However they are worded, all statements below give machine-learned estimates of the named method's results, not calculations or measurements. Some random noise has been added.

As for a complex of interstitial Al and Bi at a site normally held by Zn at nearest-neighbour separation in ZnO (P63mc) (remark: all defects neutral), the binding energy with estimated HSE06 comes out at 0.15 eV.
The pair binding energy (energy of the isolated neutral defects minus that of the neutral pair) for a defect pair in In2O3 with the B_In substitutional defect next to Te occupying one O site, according to estimated HSE06, is 1.91 eV.
We report the estimated HSE06 neutral-pair binding energy for an extra Sc atom between lattice sites adjacent to S at an interstitial site in GaAs as 1.8 eV.
For the Mn_Sc substitutional defect and an interstitial Ta atom side by side in bixbyite Sc2O3, the estimated HSE06 binding energy (separated minus paired, all defects neutral) is 3.4 eV.
As for a single Hf vacancy and Li on the Hf sublattice in adjacent positions in the HfO2 (P21/c) lattice (remark: all defects neutral), the pair binding energy with estimated HSE06 comes out at about 0.19 eV.
At the estimated HSE06 level, the binding energy (drop in energy from two distant neutral defects to one neutral pair) for a pair of adjacent defects in monolayer MoSe2 comprising an added O atom on top of the layer and an extra N atom on the monolayer is 1.6 eV.
The entry for the La monovacancy and W occupying one Al site in adjacent positions in the rhombohedral LaAlO3 lattice records the estimated HSE06 pairing energy (isolated neutral defects minus neutral pair, positive if bound) as 3.0 eV.
Method: estimated HSE06; property: binding energy (neutral pair relative to its separate neutral parts, positive if bound); structure: substitutional F on the Se site directly beside a single Li adatom in monolayer WSe2; value: about 1.23 eV.
Checked the estimated HSE06 neutral complex binding energy for the Na_i defect and an interstitial Cl atom in adjacent positions in the Ga2O3 (C2/m) lattice and got 2.5 eV.
For a single vanadium interstitial and one Nb atom in an interstitial position in adjacent positions in the zinc-blende BAs lattice (remark: all defects neutral), we find the estimated HSE06 binding energy to be 1.20 eV.
Note that the estimated HSE06 defect-defect binding energy for substitutional Al on the Ga site directly beside Ti occupying one Ga site in GaN (P63mc) (remark: all defects neutral) is 1.1 eV.
